Predictions of a model fitted to DFT for possibly hypothetical materials (not first-principles results):

With ML-HSE06 hybrid DFT, we obtain for Cl5Ta (space group C2/m) an estimated bandgap of 3.9 eV. With ML-GW (G₀W₀@r2SCAN), we obtain for N3NaSi2 (space group P61) an estimated bandgap of 6.1 eV. Calculations on BeO9P3 (space group Pmmn) with ML-HSE06 hybrid DFT yield an estimated bandgap of 0.0 eV. With ML-HSE06 hybrid DFT, we obtain for Bi3InPt4Sr2 (space group P-4m2) an estimated bandgap of 0.0 eV. With ML-HSE06 hybrid DFT, we obtain for IInMg2O3 (space group P4/nmm) an estimated bandgap of 2.6 eV. With ML-HSE06 hybrid DFT, we obtain for Br6Ca3Cl2Na2 (space group R-3m) an estimated bandgap of 5.8 eV. Calculations on O3Te (space group I4/mmm) with ML-GW (G₀W₀@r2SCAN) yield an estimated bandgap of 3.0 eV. Calculations on Hf4N9ScTi4 (space group Immm) with ML-HSE06 hybrid DFT yield an estimated bandgap of 0.0 eV. With ML-HSE06 hybrid DFT, we obtain for Br5RbU (space group C2/c) an estimated bandgap of 3.0 eV. With ML-HSE06 hybrid DFT, we obtain for Ba6MgNi2O18W3 (space group I4/mmm) an estimated bandgap of 4.1 eV. Calculations on ScCr2GaAg3S8 (space group C2/c) with ML-HSE06 hybrid DFT yield an estimated bandgap of 0.0 eV. Calculations on In2SSn (space group I-42d) with ML-G0W0 with spin-orbit coupling yield an estimated bandgap of 0.3 eV.